Surrogate-model predictions

According to surrogate HSE06, Mg on Sn's site next to interstitial H in rutile SnO2 (P42/mnm) has a binding energy (Fermi energy at mid-gap, positive = bound) of 1.41 eV.

According to estimated HSE06, the lithium–lithium complex (LiHf–LiHf) in monoclinic HfO2 (#14) has a binding energy (Li_Hf′′′ + Li_Hf′ ⇌ (Li_Hf–Li_Hf)′′′′, positive = bound) of 0.36 eV.

At the ML-predicted HSE06 level, Zn on Ga's site next to interstitial Cr in wurtzite GaN (P63mc) shows a binding energy (neutral pair from neutral constituents, positive = bound) of 3.43 eV.

According to surrogate HSE06, As on C's site next to interstitial Na in C (Fd-3m) has a binding energy (Fermi energy at the conduction band edge, positive = bound) of 1.91 eV.

According to surrogate HSE06, Si on Zn's site next to interstitial vanadium (V, which isn't a vacancy) in wurtzite ZnO (P63mc) has a binding energy (Fermi energy at the valence band edge, positive = bound) of -2.26 eV.

According to ML-HSE06, the lithium–antimony complex (LiGe–SbSi) in zinc blende SiGe (an ordered alloy) has a binding energy (Li_Ge′′ + Sb_Si^{•} ⇌ (Li_Ge–Sb_Si)′, positive = bound) of 1.3 eV.

According to estimated HSE06, Sb on Ge's site next to interstitial Cr in diamond-cubic Ge (Fd-3m) has a binding energy (Sb_Ge^{•} + Cr_i^{•} ⇌ (Sb_Ge–Cr_i)^{••}, positive = bound) of -0.18 eV.

According to estimated HSE06, the germanium–magnesium complex (GeTi–MgTi) in anatase (TiO2) has a binding energy (Ge_Ti^{×} + Mg_Ti′′ ⇌ (Ge_Ti–Mg_Ti)′′, positive = bound) of 0.06 eV.